Compound; Space group; Method; Young's modulus [GPa]
BaPd2F6; P42/mnm; ML-r2SCAN; 46.8
MgAu2O4; C2/m; ML-r2SCAN; 109
Na3NiF6; P21/c; ML-r2SCAN+U; 67
LaCdO3; R-3c; ML-r2SCAN; 93
Sr5MgTiGe; Imm2; ML-r2SCAN; 30.5
Cs8GeO5(P3)3F; P1; ML-r2SCAN+rVV10; 15.7
Rb8FeBi7S16; C2; ML-r2SCAN+rVV10; 37.5
V2MoO7; P-1; ML-r2SCAN; 156